Neural-network predictions for real and hypothetical materials (not simulated directly)

MgZn10C4N2 (space group #115), neutral vacancy on the N sublattice (V_N), in the nitrogen-rich limit by ML-DFT (r2SCAN) -> formation enthalpy 1.46 eV
Nb14Te5 (space group #62), neutral vacancy on the Nb sublattice (V_Nb), in the niobium-rich limit by ML-DFT (r2SCAN) -> formation enthalpy 0.72 eV
CaIr2In9 (space group P6/mmm), neutral Ca vacancy, Ca-rich by ML-DFT (r2SCAN) -> formation enthalpy 1.54 eV
Ag2SiO3 (space group #44), neutral vacancy on the O sublattice (V_O), in the oxygen-rich limit by ML-r²SCAN+rVV10 -> formation enthalpy 3.27 eV
Ni2VO5 (space group #15), neutral vacancy on the O sublattice (v_O), in the oxygen-rich limit by ML-r²SCAN+U -> formation enthalpy 1.53 eV
Ti5C4 (space group #87), neutral vacancy on the C sublattice (V_C), in the carbon-rich limit by ML-DFT (r2SCAN) -> formation enthalpy 1.96 eV
SiB3O6 (space group Pa-3), neutral B vacancy, B-rich by ML-DFT (r2SCAN) -> formation enthalpy 5.25 eV
HfMo2O6 (space group #155), neutral vacancy on the O sublattice (V_O), in the oxygen-rich limit by ML-DFT (r2SCAN) -> formation enthalpy 5.27 eV
CsSc2O2N (space group #164), neutral vacancy on the O sublattice (V_O), in the oxygen-rich limit by ML-DFT (r2SCAN) -> formation enthalpy 6.50 eV
Mg3MnO4 (space group R-3m), neutral Mg vacancy, Mg-rich by ML-DFT (r2SCAN) -> formation enthalpy 4.57 eV
VCr2Rh9 (space group #123), neutral vacancy on the vanadium sublattice (v_V), in the vanadium-rich limit by ML-DFT (r2SCAN) -> formation enthalpy 3.27 eV
Mg3Pd4Al7 (space group #12), neutral vacancy on the Pd sublattice (V_Pd), in the palladium-rich limit by ML-DFT-PBEsol -> formation enthalpy 2.26 eV
VRuBe2 (space group #139), neutral vacancy on the Ru sublattice (v_Ru), in the ruthenium-rich limit by ML-DFT (r2SCAN) -> formation enthalpy 2.55 eV
TcBiBr (space group #63), neutral vacancy on the Br sublattice (V_Br), in the bromine-rich limit by ML-r²SCAN+rVV10 -> formation enthalpy 2.38 eV
SAlW (space group #186), neutral vacancy on the S sublattice (V_S), in the sulfur-rich limit by ML-DFT (r2SCAN) -> formation enthalpy 2.60 eV
Mg2AlInAg2Se6 (space group #148), neutral vacancy on the In sublattice (V_In), in the indium-rich limit by ML-r²SCAN+rVV10 -> formation enthalpy 3.83 eV